Machine-learning estimates, not calculations

Q: What does estimated HSE06 give for the first-neighbour pair formed by a single Pt atom replacing Si and C on the Si sublattice in 4H-SiC?
A: The pair binding energy at total charge -3 is 0.26 eV.

Q: What does ML-HSE06 give for a complex of F substituting for O and an extra, interstitial Li atom in baddeleyite-type HfO2?
A: The binding energy (positive if they attract) (F_O(+1) + Li_i(-1) → F_O–Li_i(0)) is 0.62 eV.

Task: estimate the ML-predicted HSE06 result for a N vacancy paired with a Be interstitial in wurtzite GaN.
Answer: complex binding energy with E_F at mid-gap -0.4 eV

Task: estimate the estimated HSE06 result for the Sb_Zr-F_i pair in monoclinic ZrO2.
Answer: binding energy (positive if they attract) (Sb_Zr(+1) + F_i(0) → Sb_Zr–F_i(+1)) 0 eV

Task: estimate the surrogate HSE06 result for the Sr_Ga-H_i complex in β-Ga2O3.
Answer: neutral-state association energy 4.04 eV

Task: estimate the ML-predicted HSE06 result for a complex of a fluorine interstitial and an extra, interstitial potassium atom in alpha-quartz SiO2 (space group P3221).
Answer: neutral binding energy 6.95 eV